| crystal | space group | system | theory | result |
|---|---|---|---|---|
| Mn3In3HfSbO12 | R3 | - | ML-r2SCAN+U | saturation magnetization 0.00 T |
| SrCaSn2Si2O10 | P21 | T/K = 300 | ML-DFT-r2SCAN | frequency at 90% cumulative lattice thermal conductivity 243 cm-1 |